Surrogate-model predictions

| compound | theory | work of separation [J/m²] |
|---|---|---|
| cubic YNi2(100) covered by tetragonal Zr2Ni(101) | ML-predicted r2SCAN+rVV10 | 3.6 |